Ra3Sn2O7 (No. 139) / ML-DFT-r2SCAN / formation energy from the elements: -2.43 eV atom⁻¹
Sc4CoNi2Pd (No. 166) / ML-DFT-r2SCAN / formation energy from the elements: -0.52 eV atom⁻¹